Surrogate-model predictions

Q: What does ML-r2SCAN+rVV10 give for monoclinic LaTaO4(100) with a cubic Fe4N(110) overlayer (remark: this method failed a lab check: work of separation)?
A: The interface separation energy is 1.66 J/m².

Task: estimate the ML-r2SCAN+rVV10 result for cubic YbIn(111) with a cubic Li(100) overlayer.
Answer: interface separation energy 1.71 J/m²

Task: estimate the ML-r2SCAN+rVV10 result for rhombohedral MnTiO3(0001) with an orthorhombic Ag3Sn(100) overlayer (remark: this method failed a lab check: work of separation).
Answer: interface separation energy 0.92 J/m²

Q: What does ML-r2SCAN+rVV10 give for monoclinic NdSe2(100) with a cubic Au(100) overlayer (remark: this method failed a lab check: work of separation)?
A: The interface separation energy is 1.1 J/m².